# Values estimated by a neural network for real and hypothetical materials

Compound	Space group	Case	Theory	Close anti-site pair energy [eV]
Y2ScB6	Pbam	Sc_Y + Y_Sc antisite pair, charge: 0	ML-r²SCAN	0.31
Dy4PdSb12	Im-3m	Sb_Pd + Pd_Sb antisite pair, charge: 0	ML-r²SCAN	1.85
V2ZrAl5	I4/mmm	Zr and Al on each other's sites, charge: 0	ML-r²SCAN	1.69
FeNi5	I4/mcm	Fe and Ni on each other's sites, charge: 0	ML-r²SCAN	0.19
CuZnGaSe3	C2221	Cu_Zn + Zn_Cu antisite pair, charge: 0	ML-r²SCAN	0.13
Cu2CdGeSeS3	Cm	Cd and Cu on each other's sites, charge: 0	ML-r²SCAN	0.32
LaNi2Si2	I4/mmm	Ni_Si + Si_Ni antisite pair, charge: 0	ML-r²SCAN	1.57
B19 ZrPd	-	Pd_Zr + Zr_Pd antisite pair, charge: 0	ML-r²SCAN	1.62
CeMg	P4/mmm	Mg_Ce + Ce_Mg antisite pair, charge: 0	ML-r²SCAN	0.78
vanadium disilicide (VSi2)	I4/mmm	Si/V site exchange, charge: 0	ML-r²SCAN	4.00
MgCd3Te4	P-43m	Cd and Mg on each other's sites, charge: 0	ML-r2SCAN+rVV10	-0.03
zinc hexafluorostannate (ZnSnF6)	P-31c	Zn_Sn + Sn_Zn antisite pair, charge: 0	ML-r²SCAN	1.67
Y3IrIn5	P-62m	Y_Ir + Ir_Y antisite pair, charge: 0	ML-r²SCAN	2.88
ordered In0.25Ga0.75Sb	P-43m	Ga_In + In_Ga antisite pair, charge: 0	ML-r2SCAN+rVV10	-0.12
ordered Ca0.5Sr0.5TiO3	Pnma	Ca_Sr + Sr_Ca antisite pair, charge: 0	ML-r²SCAN	0.21
cadmium gallate (CdGa2O4)	Fd-3m	Ga_Cd + Cd_Ga antisite pair, charge: 0	ML-r²SCAN	0.63
Li2UV2Se6	C2/m	U_Li + Li_U antisite pair, charge: 0	ML-r2SCAN+rVV10	1.05
AgNiGaF6	P-31c	Ga_Ag + Ag_Ga antisite pair, charge: 0	ML-r2SCAN+U	3.26
Fr4Na6Ag5Sb5	C2/m	Na_Ag + Ag_Na antisite pair, charge: 0	ML-r2SCAN+rVV10	0.75
Pd7Se2	P21/c	Pd_Se + Se_Pd antisite pair, charge: 0	ML-r²SCAN	1.54
Ca6Cu5Si	Cmmm	Cu_Si + Si_Cu antisite pair, charge: 0	ML-r²SCAN	0.00
La3ZnCoO6	C2/c	La_Zn + Zn_La antisite pair, charge: 0	ML-r2SCAN+U	2.10
Ba2CoAc6O12	R-3	Ba_Co + Co_Ba antisite pair, charge: 0	ML-r2SCAN+U	1.53
Nb8Zn	I4/mmm	Zn_Nb + Nb_Zn antisite pair, charge: 0	ML-r²SCAN	0.11
Mg2SiO4	I4/mcm	Si and Mg on each other's sites, charge: 0	ML-r²SCAN	4.51
TaPtLa2	Cmcm	La_Pt + Pt_La antisite pair, charge: 0	ML-r²SCAN	2.77
ordered GaAs0.75P0.25	Pmm2	As_Ga + Ga_As antisite pair, charge: 0	ML-r2SCAN+rVV10	2.75
Hf2V2GeSi	P4mm	V and Ge on each other's sites, charge: 0	ML-r²SCAN	2.13
Hf2CN	P4/mmm	C_N + N_C antisite pair, charge: 0	ML-r²SCAN	0.00
Mg2VO3(NbO4)	Cm	Mg and V on each other's sites, charge: 0	ML-r²SCAN	3.15
Cd4Al6O13	I-43m	Al_Cd + Cd_Al antisite pair, charge: 0	ML-r²SCAN	2.04
Y3BiO7	P-1	Bi_Y + Y_Bi antisite pair, charge: 0	ML-r²SCAN	0.95